Machine-learning estimates, not calculations

m-hafnium oxide, pair made of sulfur replacing oxygen and lithium replacing hafnium (S_{O}–Li_{Hf}) by surrogate DFT-HSE06 (remark: shallow levels aren't counted) => (5+/3+) defect level above the top of the valence band 1.23 eV
theta-alumina, pair made of nitrogen replacing oxygen and gallium replacing aluminum (N_{O}–Ga_{Al}) by ML-predicted DFT-HSE06 (remark: shallow levels aren't counted) => (3+/1+) defect level above the top of the valence band 0.42 eV
4H-silicon carbide, pair made of zinc replacing carbon and fluorine replacing carbon (Zn_{C}–F_{C}) by ML-estimated DFT-HSE06 (remark: shallow levels aren't counted) => (2+/1+) defect level above the top of the valence band 0.45 eV
HZO (space group #7), pair made of interstitial cobalt and tungsten replacing hafnium (Co_{i}–W_{Hf}), an ordered alloy by surrogate DFT-HSE06 (remark: shallow levels aren't counted) => (2+/1+) defect level above the top of the valence band 3.24 eV
wurtzite aluminum nitride, pair made of a native nitrogen interstitial and interstitial hydrogen (N_{i}–H_{i}) by surrogate DFT-HSE06 (remark: shallow levels aren't counted) => (1+/0) defect level above the top of the valence band 1.4 eV
monoclinic gallium oxide, pair made of interstitial fluorine and nitrogen replacing oxygen (F_{i}–N_{O}) by surrogate DFT-HSE06 (remark: shallow levels aren't counted) => (0/1-) defect level above the top of the valence band 2.58 eV